Values estimated by a neural network for known or invented materials.

ML-r2SCAN with HSE06 band edges run on AlLa7N8 in F-43m, No. 216, N vacancy defect, at the defect's most favorable μ limit (remark: further charges may be stable) finished: E_form (EF at midgap) = -1.10 eV
ML-r2SCAN with HSE06 band edges run on PtScRbS3 in P2_12_12_1, No. 19, Pt on the Rb site, at the defect's most favorable μ limit (remark: further charges may be stable) finished: E_form (EF at midgap) = 1.62 eV
ML-r2SCAN with HSE06 band edges run on ZrHf3O8 in P-1, No. 2, interstitial H atom, at the defect's most favorable μ limit (remark: further charges may be stable) finished: E_form (EF at midgap) = 1.01 eV
an ML model of the study of a defect (r2SCAN, against HSE06's band edges, with one trapped carrier's self-interaction removed) run on In7Sr19P9O44 in Imm2, No. 44, substitutional Tb on the Sr site (remark: further charges may be stable) finished: defect formation enthalpy at mid-gap EF under the growth conditions most favourable to the defect = 1.07 eV
ML-r2SCAN with HSE06 band edges run on Mn2NaSN in Cmcm, No. 63, substitutional Si on the S site, at the defect's most favorable μ limit (remark: further charges may be stable) finished: E_form (EF at midgap) = 2.64 eV
ML-r2SCAN with HSE06 band edges run on CuBSe2 in Pna2_1, No. 33, substitutional Cr on the Cu site, at the defect's most favorable μ limit (remark: further charges may be stable) finished: E_form (EF at midgap) = 2.25 eV
ML-r2SCAN with HSE06 band edges run on W2Mg3Ca3O12 in Ia-3d, No. 230, substitutional La on the Ca site, at the defect's most favorable μ limit (remark: further charges may be stable) finished: E_form (EF at midgap) = -1.33 eV
an ML model of the study of a defect (r2SCAN, against HSE06's band edges) run on AlGa7As8 in F-43m, No. 216, substitutional Si on the As site (remark: further charges may be stable) finished: defect formation enthalpy at mid-gap EF under the growth conditions most favourable to the defect = 0.26 eV
ML-r2SCAN+rVV10 with HSE06 band edges run on stannite-type CdCu2GeTe4, substitutional Pr on the Cd site, at the defect's most favorable μ limit (remark: further charges may be stable) finished: E_form (EF at midgap) = 1.71 eV
an ML model of the study of a defect (r2SCAN, against HSE06's band edges) run on Mg2KPTe in C2/m, No. 12, substitutional Si on the P site (remark: further charges may be stable) finished: defect formation enthalpy at mid-gap EF under the growth conditions most favourable to the defect = 1.28 eV
ML-r2SCAN+rVV10 with HSE06 band edges run on SrCaTe4 in P4/nbm, Se on Te's site, in the growth that favours it most (remark: further charges may be stable) finished: E_form (EF at midgap) = 0.31 eV
ML-r2SCAN with HSE06 band edges run on NpSr2NaO6 in P2_1/c, No. 14, substitutional Nb on the Np site, at the defect's most favorable μ limit (remark: further charges may be stable) finished: E_form (EF at midgap) = 1.56 eV
ML-r2SCAN+rVV10 with HSE06 band edges run on Bi2CaO4 in C2/m, No. 12, interstitial Cl atom, at the defect's most favorable μ limit (remark: further charges may be stable) finished: E_form (EF at midgap) = 2.18 eV
an ML model of the study of a defect (r2SCAN, against HSE06's band edges) run on ZnCu2SiTe3S in Cm, No. 8, substitutional Cr on the Si site (remark: further charges may be stable) finished: defect formation enthalpy at mid-gap EF under the growth conditions most favourable to the defect = 1.04 eV
an ML model of the study of a defect (r2SCAN, against HSE06's band edges) run on Zn2CaSrAs3 in C2/m, No. 12, interstitial H atom (remark: further charges may be stable) finished: defect formation enthalpy at mid-gap EF under the growth conditions most favourable to the defect = 1.35 eV
ML-r2SCAN with HSE06 band edges run on K2Pb(SO4)2 in R-3m, Sr on K's site, in the growth that favours it most (remark: further charges may be stable) finished: E_form (EF at midgap) = 0.45 eV
ML-r2SCAN with HSE06 band edges run on Cd2GeP4 in Pnma, S on P's site, in the growth that favours it most (remark: further charges may be stable) finished: E_form (EF at midgap) = 0.81 eV
ML-r2SCAN with HSE06 band edges run on Nb3Bi7O18 in P1, No. 1, O interstitial, at the defect's most favorable μ limit (remark: further charges may be stable) finished: E_form (EF at midgap) = 0.67 eV
ML-r2SCAN with HSE06 band edges run on SrCF in C2/m, No. 12, substitutional S on the F site, at the defect's most favorable μ limit (remark: further charges may be stable) finished: E_form (EF at midgap) = 3.07 eV
ML-r2SCAN with HSE06 band edges run on Pr5Si2O17Se3F in P-1, No. 2, substitutional Cl on the O site, at the defect's most favorable μ limit (remark: further charges may be stable) finished: E_form (EF at midgap) = 2.04 eV
an ML model of the study of a defect (r2SCAN+rVV10, against HSE06's band edges) run on C6O2F4 in P2_1/c, No. 14, substitutional B on the C site (remark: further charges may be stable) finished: defect formation enthalpy at mid-gap EF under the growth conditions most favourable to the defect = 2.99 eV
ML-r2SCAN with HSE06 band edges run on chalcopyrite-type BeSiP2, interstitial H atom, at the defect's most favorable μ limit (remark: further charges may be stable) finished: E_form (EF at midgap) = 1.88 eV
ML-r2SCAN+rVV10 with HSE06 band edges run on Sb4P6Se18 in P2_1/c, No. 14, substitutional Br on the Se site, at the defect's most favorable μ limit (remark: further charges may be stable) finished: E_form (EF at midgap) = 0.90 eV
ML-r2SCAN with HSE06 band edges run on Zr3HfO8 in P1, No. 1, substitutional Ga on the Zr site, at the defect's most favorable μ limit (remark: further charges may be stable) finished: E_form (EF at midgap) = 0.69 eV
ML-r2SCAN with HSE06 band edges run on SnZnF6 in R-3, No. 148, substitutional Sb on the Sn site, at the defect's most favorable μ limit (remark: further charges may be stable) finished: E_form (EF at midgap) = -1.06 eV
ML-r2SCAN+rVV10 with HSE06 band edges run on InSiSe3 in C2/m, As on Se's site, in the growth that favours it most (remark: further charges may be stable) finished: E_form (EF at midgap) = 0.79 eV
ML-r2SCAN with HSE06 band edges run on SiO2 in P3221, interstitial Bi, in the growth that favours it most (remark: further charges may be stable) finished: E_form (EF at midgap) = 4.28 eV
ML-r2SCAN+rVV10 with HSE06 band edges run on CdS in P63mc, Gd on Cd's site, in the growth that favours it most (remark: further charges may be stable) finished: E_form (EF at midgap) = 0.20 eV
ML-r2SCAN with HSE06 band edges run on La2O3 in P-3m1, O vacancy, in the growth that favours it most (remark: further charges may be stable) finished: E_form (EF at midgap) = -2.06 eV
ML-r2SCAN with HSE06 band edges run on α-Li2O, substitutional Pm on the Li site, at the defect's most favorable μ limit (remark: further charges may be stable) finished: E_form (EF at midgap) = 2.44 eV
ML-r2SCAN with HSE06 band edges run on Ba4AsIrClO8 in Cmcm, No. 63, Cl on the O site, at the defect's most favorable μ limit (remark: further charges may be stable) finished: E_form (EF at midgap) = 2.34 eV
an ML model of the study of a defect (r2SCAN, against HSE06's band edges, with one trapped carrier's self-interaction removed) run on Al2InBeAsSe4 in P1, No. 1, substitutional Sb on the Se site (remark: further charges may be stable) finished: defect formation enthalpy at mid-gap EF under the growth conditions most favourable to the defect = 1.24 eV